Machine-learning estimates, not calculations

{"formula": "PaIr₃(100) [Pm3̄m] with a Pd₃Te₂(021) [Cmcm] overlayer", "xc": "ML-predicted r2SCAN+rVV10", "separation work [J m-2]": 2.84}
{"formula": "ZnS(101̄0) [P6₃mc] [4H polytype] with a LaCu₂(101̄0) [P6/mmm] overlayer", "xc": "ML-predicted r2SCAN+rVV10", "remark": "this method failed a lab check: work of separation", "separation work [J m-2]": 1.64}